{"formula": "GeTeSe glass (atomic ratio Ge:Te:Se = 19:38:43)", "xc": "ML-r2SCAN with HSE06's shift", "remark": "a learned potential made the glass; this method failed a lab check", "predicted Tauc optical gap [eV]": 1.01}
{"formula": "Sn–Ti–Zn–O glass (18.2 at.% Sn, 10.4 at.% Ti, 7.1 at.% Zn and 64.3 at.% O)", "xc": "ML-r2SCAN with HSE06's shift", "remark": "a learned potential made the glass; this method failed a lab check", "predicted Tauc optical gap [eV]": 3.39}